Machine-learning estimates, not calculations

At the estimated HSE06 level, Pd_int [+2] in monoclinic HfO2 shows a hopping barrier for long-range diffusion of 3.7 eV.

According to ML-estimated HSE06, interstitially diffusing Al [0] in silicon has a migration energy of 1.43 eV.

At the surrogate r2SCAN level, F(i) with charge +1 in SiC (3C) shows a migration enthalpy of 2.34 eV.

At the estimated HSE06 level, S on N's site next to Si on N's site in hexagonal GaN shows a fixed-charge binding energy (q = +1) of 0.15 eV.

At the surrogate HSE06 level, a nearest-neighbor pair of substitutional Ca on the Al sublattice and As on the Al site in corundum (Al2O3) (remark: shallow levels aren't counted) shows a ε(+2/+1) referenced to the valence band edge of 0.33 eV.

According to ML-HSE06, a complex of Be in place of one Zr atom and Ge in place of one Zr atom in monoclinic ZrO2 has a charge-neutral pair binding energy of 0.79 eV.

At the ML-HSE06 level, the -1 state of vacancy-mediated Cl_C (V_C partner) in C in Fd-3m (diamond-cubic) shows a migration energy of 7.22 eV.

At the surrogate HSE06 level, the nearest-neighbour pair of one Te atom in place of a host O atom and the Cl_i defect in β-Ga2O3 shows a binding energy with pair and constituents neutral of 0.35 eV.